- Cu2TiSiSe4 [I-42m]: ML-DFT-r2SCAN longitudinal sound speed 4.41 km/s